Q: What does ML-r²SCAN give for the (113) surface of PdRe2O8 [Fddd]?
A: The ionisation energy is 7.38 eV.

Task: estimate the ML-r²SCAN result for a (001) slab of Zr3O3N2 [Cm, monoclinic].
Answer: ionisation energy 5.94 eV

Q: What does ML-r2SCAN+rVV10 give for a (110) slab of MgSc4S7 [Cm, monoclinic]?
A: The ionisation energy is 6.16 eV.

Q: What does ML-r2SCAN+rVV10 give for a (0001) slab of CeOCl2 [P6_3/mmc, hexagonal]?
A: The ionisation energy is 8.26 eV.

Q: What does ML-r2SCAN+rVV10 give for a (20-1) slab of HgBe5I12 [C2, monoclinic]?
A: The ionisation energy is 6.29 eV.

Q: What does ML-r²SCAN give for the (10-11) surface of NaSbS2 [R3]?
A: The ionisation energy is 5.07 eV.

Q: What does ML-r2SCAN+rVV10 give for a (011) slab of KAuS [Fddd, orthorhombic]?
A: The ionisation energy is 4.10 eV.

Q: What does ML-r²SCAN give for the (010) surface of LiMgAl3P4 [Pmn21]?
A: The ionisation energy is 5.08 eV.

Q: What does ML-r²SCAN give for the (11-1) surface of Li2Si2O5 [P21/c]?
A: The ionisation energy is 6.80 eV.

Q: What does ML-r²SCAN give for a (0001) slab of BeMoN2 [P6_3/mmc, hexagonal]?
A: The ionisation energy is 3.58 eV.

Task: estimate the ML-r²SCAN result for the (041) surface of Rb2XeF6 [Cmce].
Answer: ionisation energy 6.64 eV

Task: estimate the ML-r²SCAN result for a (110) slab of MgSnSb2 [P-4m2, tetragonal].
Answer: ionisation energy 4.92 eV

Task: estimate the ML-r²SCAN result for a (30-31) slab of NaAgSc2O4 [P6_3/mmc, hexagonal].
Answer: ionisation energy 4.64 eV

Q: What does ML-r²SCAN give for a (210) slab of CsPO2F2 [Pnma, orthorhombic]?
A: The ionisation energy is 7.28 eV.

Q: What does ML-r2SCAN+rVV10 give for a (10-1) slab of Sn4SBr6 [C2/m, monoclinic]?
A: The ionisation energy is 5.93 eV.

Q: What does ML-r²SCAN give for a (111) slab of RaSbO3 [Fm-3m, cubic]?
A: The ionisation energy is 3.85 eV.

Task: estimate the ML-r2SCAN+rVV10 result for a (010) slab of KLaTe2 [Pnnm, orthorhombic].
Answer: ionisation energy 3.89 eV

Q: What does ML-r2SCAN+rVV10 give for a (01-12) slab of Cs3Al3ZnGeF18 [R-3, rhombohedral]?
A: The ionisation energy is 8.42 eV.

Q: What does ML-r²SCAN give for a (201) slab of NaCaHCl2 [P4/nmm, tetragonal]?
A: The ionisation energy is 5.90 eV.

Q: What does ML-r²SCAN give for the (021) surface of RbLiThO3 [Cmcm]?
A: The ionisation energy is 3.84 eV.

Q: What does ML-r²SCAN give for a (001) slab of PbBiO2I [Cmcm, orthorhombic]?
A: The ionisation energy is 5.97 eV.

Task: estimate the ML-r²SCAN result for a (010) slab of CsPmMnSe3 [Cmcm, orthorhombic] (remark: 4f levels left out).
Answer: ionisation energy 3.00 eV

Q: What does ML-r²SCAN give for a (100) slab of LiBiSe2 [Fd-3m, cubic]?
A: The ionisation energy is 5.07 eV.

Q: What does ML-r²SCAN give for the (010) surface of RbLi9Sc2O8 [Pnma]?
A: The ionisation energy is 4.03 eV.